Estimated by a model fitted to DFT

We ran estimated r2SCAN+rVV10 on Fd-3m LuIr2(110) on Pm-3m LuMg(110) and found that its work of separation is 4.06 J/m².
We ran estimated r2SCAN+rVV10 on P6/mmm ThNi2(10-11) on Fm-3m LiBr(100) (remark: this method failed a lab check: work of separation) and found that its work of separation is 0.56 J/m².